Surrogate-model predictions

C2/m Pt3Si(110) on Pm-3m KZnF3(100) was studied in estimated r2SCAN+rVV10 (remark: this method failed a lab check: work of separation), where its separation work equals 0.99 J m⁻².
Within estimated r2SCAN+rVV10, Cu(001) on top of NiGe(011) (MnP structure) (remark: this method has passed no lab check, and failed one on pairs that react) is found to have an ideal work of separation (W_sep) of 2.6 J m⁻².
Within estimated r2SCAN+rVV10, an YSi(001) [Cmcm]/V2Se9(110) [C2/c] stack (remark: this method failed a lab check: work of separation) is found to have a separation work of 1.94 J m⁻².
Within estimated r2SCAN+rVV10, Fddd SrN6(113) on I-42d SiO2(101) is found to have a separation work of 1.07 J m⁻².
Within estimated r2SCAN+rVV10, Cmcm ZrSi2(001) on P-6m2 GaSe(0001) (remark: this method failed a lab check: work of separation) is found to have a separation work of 0.39 J m⁻².
Within estimated r2SCAN+rVV10, Fm-3m Ir2P(100) on P-43m Cu3TaSe4(110) (remark: this method failed a lab check: work of separation) is found to have a separation work of 1.57 J m⁻².
Within estimated r2SCAN+rVV10, R-3m CuRhO2(01-12) on F-43m LiAlSi(100) is found to have a separation work of 2.71 J m⁻².
R-3m Sb(0001) on Immm Sr2PdO3(101) was studied in estimated r2SCAN+rVV10 (remark: this method failed a lab check: work of separation), where its separation work equals 0.6 J m⁻².
Within estimated r2SCAN+rVV10, TiN(001) on top of MgAl2O4(001) (spinel structure) (remark: this method failed a lab check: a work of adhesion's change between two substrates) is found to have an ideal work of separation (W_sep) of 2.21 J m⁻².
a TiSe(10-10) [P6_3/mmc]/Ag2BaGeS4(001) [I-42m] stack was studied in estimated r2SCAN+rVV10 (remark: this method failed a lab check: work of separation), where its separation work equals 1.06 J m⁻².
P63/mmc Ta4AlC3(0001) on Pm-3m TiTc(100) was studied in estimated r2SCAN+rVV10, where its separation work equals 5.34 J m⁻².
an YPt3(110) [Pm-3m]/CaMg2Sb2(0001) [P-3m1] stack was studied in estimated r2SCAN+rVV10 (remark: this method failed a lab check: work of separation), where its separation work equals 2.86 J m⁻².
Within estimated r2SCAN+rVV10, Sc(0001) on top of ZrSi2(001) (C49 structure) (remark: this method has passed no lab check, and failed one on pairs that react) is found to have an ideal work of separation (W_sep) of 3.1 J m⁻².
Cu3Au(111) on B-ended Ta2B(001) (CuAl2 structure) was studied in estimated r2SCAN+rVV10 (remark: this method has passed no lab check, and failed one on pairs that react), where its ideal work of separation (W_sep) equals 3.41 J m⁻².
a MoSi2(101) [I4/mmm]/TaRu(101) [P4/mmm] stack was studied in estimated r2SCAN+rVV10, where its separation work equals 4.39 J m⁻².
a TiO(20-1) [C2/m]/TaRu(110) [P4/mmm] stack was studied in estimated r2SCAN+rVV10, where its separation work equals 3.21 J m⁻².